crystal; method; remark; formation energy [eV/atom]
amorphous As4Te70Se26; ML-r²SCAN+rVV10; a learned potential made the glass; 0.1
Zr–Ge–Te glass (37 at.% Zr, 32 at.% Ge and 31 at.% Te); ML-r²SCAN+rVV10; a learned potential made the glass; -0.5
Ge–Sb–Se glass (18 at.% Ge, 8 at.% Sb and 74 at.% Se); ML-r²SCAN+rVV10; a learned potential made the glass; -0.1
GaSnSiOx glass (Ga:Sn:Si = 59:24:17); ML-r²SCAN+rVV10; a learned potential made the glass; -2.1